Estimates, from a fitted model

Columns: ML-estimated characteristic Debye temperature [K]; ML-estimated formation enthalpy [eV/atom]; ML-estimated atomic volume Ω [Å³]; ML-estimated elastic modulus [GPa]; ML-estimated total thermal conductivity [W/mK]
WSPd 230, -0.41, 16.15, 127, 3.83
SrAs3F 240, -1.40, 21.8, 58, 1.45
Li0.285TaAg0.015S2 250, -1.27, 18.50, 97, 2.91
Zn0.05Co0.95F2 430, -2.34, 11.61, 93, 4.38
LaGa$_{1.2}$Si$_{1.8}$Rh 350, -0.85, 18.41, 151, 16.5
Pd1.62Nb1.38Au 310, -0.34, 15.92, 219, 43.3
SmInSSeO 240, -2.04, 21.1, 81, 1.98
Lu$_{2}$Si$_{5}$Au$_{3}$ 300, -0.51, 17.67, 144, 18.3